Learned estimates of DFT results for known or invented materials

ML-r2SCAN run on C4H4O2 (P-1), evaluated at temperature T = 300 K finished: lattice thermal conductivity including grain-boundary scattering (100 nm grains) = 2.41 W m⁻¹ K⁻¹
ML-r²SCAN+rVV10 run on Sb2S5 (Cc), evaluated at temperature T = 300 K finished: lattice thermal conductivity including grain-boundary scattering (100 nm grains) = 0.57 W m⁻¹ K⁻¹
ML-r²SCAN+U run on CrV(P2O7)2 (P1), evaluated at temperature T = 300 K finished: lattice thermal conductivity including grain-boundary scattering (100 nm grains) = 2.54 W m⁻¹ K⁻¹
ML-r2SCAN run on Ca4HoRhSO10 (Cm), at 300 K finished: lattice thermal conductivity including grain-boundary scattering (100 nm grains) = 1.93 W m⁻¹ K⁻¹
ML-r²SCAN+U run on CoAl2O4 (R3m), at 300 K finished: lattice thermal conductivity including grain-boundary scattering (100 nm grains) = 14.2 W m⁻¹ K⁻¹
ML-r²SCAN+U run on spinel Cd2GeO4, evaluated at temperature T = 300 K finished: lattice thermal conductivity including grain-boundary scattering (100 nm grains) = 4.6 W m⁻¹ K⁻¹
ML-r2SCAN run on Ga4GeO8 (C2/m), evaluated at temperature T = 300 K finished: lattice thermal conductivity including grain-boundary scattering (100 nm grains) = 9.3 W m⁻¹ K⁻¹
ML-r2SCAN run on Zn2CdP3H3S9 (R-3c), evaluated at temperature T = 300 K finished: lattice thermal conductivity including grain-boundary scattering (100 nm grains) = 0.89 W m⁻¹ K⁻¹